These calculated values have been blurred a little, so none is exact.

With approximate r2SCAN meta-GGA, the upper-bound migration energy E_m parallel to the (2 0 -1) plane for N migration by the interstitial mechanism in Ga2O3 (C2/m, β-phase, charge +3) is 2.10 eV.
The approximate HSE06 hybrid DFT number for the trap depth E_c − E_t (3+/+) of the C-H pair (C_O–H_i) in beta-Ga2O3 (#12) is about 1.96 eV.
Entry for N in place of Ge or Si at the interface of Si0.5Ge0.5 on Si(110) (1.19×10¹⁴ per cm²) (remark: another sort of site lies lower; the alloy is an ordered stand-in): approximate r2SCAN meta-GGA dopant energy on the Si lattice site in the third Si atomic layer from the interface, relative to the primary interface site = about 0.32 eV.
Our approximate r2SCAN (VASP, relaxed) estimate of the change in electron barrier height (ΔΦ_B,n) for the P-on-Si substitution with 2 Ti, 1 Ge and 2 Si neighbours at the a-Ti0.50(Si,Ge)0.50-on-Si0.5Ge0.5 contact (layer 1, site 3, sample 16) is -0.03 eV.
The segregation energy E_seg from the Si0.75Ge0.25 interior for the Si0.75Ge0.25/Si(001) heterostructure with an interfacial Ge or Si atom replaced by Pb (0.84 × 10¹⁴ atoms per square centimeter) (remark: the alloy is an ordered stand-in), according to approximate r2SCAN meta-GGA, is about 0.0 eV.
For reference, the approximate r2SCAN meta-GGA E_seg at the most stable site for Ca in the Ta matrix (T = 900 K) is about -1.53 eV.
When W hopping between interstitial positions in Al2O3 (#167, corundum, q=+2, unpaired electrons: 2) (remark: 1 of the search's elastic bands or relaxations gave no result, which could hide a lower path) is treated with approximate r2SCAN meta-GGA, the ΔE_m ([0 0 1] direction) is about 3.59 eV.
As for Si on Zr's site next to Ti on Zr's site in monoclinic ZrO2 (P21/c), the trap level E_t − E_v (0/−) with approximate HSE06 hybrid DFT comes out at 3.33 eV.
Within the approximate PBE0 approximation, the binding energy of the complex (Zr_La (q = +1) + V_La (q = -1) -> (Zr_La-V_La) (q = 0), > 0 is attractive) for Zr on La's site next to a vacancy of La in hexagonal La2O3 (P-3m1) (remark: the host may rearrange around Zr_La–v_La(0); the host may rearrange around v_La(-1)) takes the value 0.97 eV.
Method: approximate r2SCAN+rVV10 with HSE06 band edges; property: conduction band offset (ZrO2 relative to SrMg2N2); structure: a cubic ZrO2(111)/trigonal SrMg2N2(0001) heterostructure; value: about -1.10 eV.
